# ML estimates for possibly hypothetical materials (not calculations)

Compound; Symmetry; Functional; Estimated least direct gap [eV]
KH2PO4; R-3; ML-hybrid DFT (HSE06); 7.48